Estimates for ideal, clean interfaces

TaO2(110)/CaMoO4(101) | surrogate r2SCAN+rVV10 (remark: this method failed a lab check: work of separation) | work of separation: 1.01 J/m²
NiSi2(111)/Pa(110) | surrogate r2SCAN+rVV10 | work of separation: 3.32 J/m²
Pm-3m HoHg(111) on C2/m TaSb2(001) | surrogate r2SCAN+rVV10 | work of separation: 2.73 J/m²
CoSn2(110)/Be2C(111) | surrogate r2SCAN+rVV10 (remark: this method failed a lab check: work of separation) | work of separation: 0.87 J/m²
Nb3B2(100)/KO(010) | surrogate r2SCAN+rVV10 (remark: this method failed a lab check: work of separation) | work of separation: 4.68 J/m²
K3Bi(10-10)/RuAs2(010) | surrogate r2SCAN+rVV10 | work of separation: 0.67 J/m²
ScB12(100)/cubic BN(100) | surrogate r2SCAN+rVV10 (remark: this method failed a lab check: work of separation) | work of separation: 5.94 J/m²
NbIr(110)/Ba2ZrO4(110) | surrogate r2SCAN+rVV10 (remark: this method failed a lab check: work of separation) | work of separation: 1.78 J/m²